Formula & Symmetry & System & Functional & Remark & Result \\
\hline
O25 P1 Ta9 & I-4 & V_{O}^×, O-rich & ML-DFT-r2SCAN & - & formation enthalpy 4.43 eV \\
Co8 O10 S1 Se1 & I-42d & (102) face & ML-DFT-r2SCAN & - & ionization potential (IP) 5.25 eV \\
CuC3N7H4 & P-1 & N_{H} & ML-r2SCAN with HSE06 band edges & further charges may be stable & (−/0) charge transition level above the VBM 2.50 eV \\
Ir1 La1 Sn2 & Cmcm & - & ML-DFT-r2SCAN & - & shear modulus G 36.1 GPa \\
Pt3Si4 & C2/m & - & ML-DFT-r2SCAN & - & plasma energy 5.28 eV \\
Ge5 Sb1 & Cmmm & - & ML-DFT-r2SCAN & - & estimated VBM–CBM gap 0.00 eV \\
Co alloyed with Y (T = 700 K) & - & - & ML-DFT-r2SCAN & - & grain boundary segregation free energy -1.50 eV \\
Ca1 Hg2 P2 & P3m1 & P_{i}, in the growth that favours it most & ML-r2SCAN with HSE06 band edges & further charges may be stable & formation energy with the Fermi level at midgap 1.69 eV \\
Ni & Fm-3m & dilute Ge solute & ML-DFT-r2SCAN & - & enthalpy of solution from the pure element -0.78 eV \\
melt-quenched amorphous zirconium tellurium oxide (Te/(Zr+Te) = 0.23) & - & - & ML-DFT-r2SCAN & a learned potential made the glass & dielectric constant κ (static) 21.3 \\
melt-quenched amorphous LaScOx (La:Sc = 55:45) & - & - & ML-r2SCAN with HSE06's shift & a learned potential made the glass; this method failed a lab check & estimated Tauc band gap 5.17 eV \\
P4 Si3 & P-43m & Fe_{P} & ML-r2SCAN with HSE06 band edges & further charges may be stable & (0/+) charge transition level above the VBM 0.32 eV \\
LiBS2 & P41212 & (110) surface & ML-r2SCAN+rVV10 & - & surface energy per unit area 0.35 J m-2 \\
In6 Sn1 Sr2 & P-3m1 & - & ML-DFT-r2SCAN & - & E_f -0.40 eV atom⁻¹ \\
amorphous Ge28S38Te34 & - & - & ML-DFT-r2SCAN & a learned potential made the glass & dielectric constant κ (static) 12.4 \\
melt-quenched amorphous B0.42Si0.37Y0.21Ox & - & - & ML-r2SCAN+rVV10 & a learned potential made the glass & tensile modulus 63 GPa \\
cubic ZrN(100)/tetragonal Ag2BaGeS4(001) interface & - & - & ML-r2SCAN+rVV10 & this method failed a lab check & work of separation W_sep 1.03 J m-2 \\
Ta4Ti8Ag5Ge9Te10 & P-6m2 & - & ML-DFT-PBEsol & - & shear modulus G 38.2 GPa \\
Be–β-Ga2O3(001) interface & - & - & ML-r2SCAN with HSE06 band edges & this method failed a lab check & electron injection barrier -0.22 eV \\
Pd(001) in contact with rutile-structured GeO2(110) & - & - & ML-r2SCAN+rVV10 with HSE06 band edges & - & electron injection barrier 0.98 eV \\
ScZrSb2 & R-3m & - & ML-DFT-r2SCAN & - & E_f -0.94 eV atom⁻¹ \\
NaSbO3–Bi0.5Y0.5ScO3 heterointerface, (001) orientation, at the in-plane lattice constant of Sr0.5Ca0.5TiO3 & - & - & an ML model of a dielectric-dependent hybrid+SOC & this method failed a lab check & conduction band step from the first layer to the second layer 2.41 eV \\
amorphous Ge34In20Te12Se34 & - & - & ML-r2SCAN with HSE06's shift & a learned potential made the glass; this method failed a lab check & estimated Tauc band gap 0.45 eV \\
GaP0.125As0.875–Al0.375In0.625As heterointerface, (001) orientation, at the in-plane lattice constant of In0.25Ga0.75As & - & - & ML-HSE06+SOC & this method failed a lab check & conduction band step from the first layer to the second layer -0.04 eV \\